All values below are estimates from a machine-learned model of what the named method would give, not calculations or measurements. Some random noise has been added.

For a system consisting of the amorphous Sc0.9Hf0.1O1.55/Si(001) heterointerface hosting a single Bi atom replacing Si (remark: an idealized interface; a learned potential made the glass), the ML-r2SCAN segregation energy (dopant energy at the best interface site minus that inside the semiconductor) is about -0.76 eV.
For one Au atom in an interstitial position at the buried interface of Sn-covered Si(001) (remark: an idealized interface), ML-r2SCAN gives the bulk-to-interface segregation energy as -2.57 eV.
Here the minimum segregation energy (interface minus semiconductor interior, at the most favourable site) for a single Sn atom replacing Si at the interface of Si(001) with an overlayer of HfMo2 (relaxed from COD 1522747) (remark: an idealized interface) is given by ML-r2SCAN as -0.4 eV.
For one F atom in an interstitial position at the buried interface of LaRh3 (relaxed from COD 1539391)-covered Ge(001) (remark: an idealized interface), the best-site segregation energy at the ML-r2SCAN level of theory is -2.20 eV.
With exchange and correlation described by ML-r2SCAN, the interface segregation energy for a single Ni interstitial at the plane of contact between TaPd2 (relaxed from COD 1523675) and Ge(110) (remark: an idealized interface) is -2.0 eV.
Note on an extra Li atom between lattice sites at the interface of TiB on Si(001) (remark: an idealized interface): segregation energy per atom (most stable interface position minus a position inside the semiconductor) with ML-r2SCAN is 0.2 eV.
Note on the PdSn4 (relaxed from COD 1536196)/Si(110) interface with the Sn_Si substitutional defect (remark: an idealized interface): segregation energy (energy change on moving the dopant from inside the semiconductor to its most stable interface site) with ML-r2SCAN is -0.6 eV.
With ML-r2SCAN, the bulk-to-interface transfer energy (dopant energy at the best interface site minus that in the semiconductor) for Se occupying one Si site at the interface of Be5Au (relaxed from COD 1510596) on Si(110) (remark: an idealized interface) is -2.23 eV.
